Estimated by a model fitted to DFT

Q: What does estimated r2SCAN+rVV10 give for B2 TlCl(100) covered by rhombohedral Zr3O(10-11) (remark: this method failed a lab check: work of separation)?
A: The work of separation (WoS) is 1.6 J m⁻².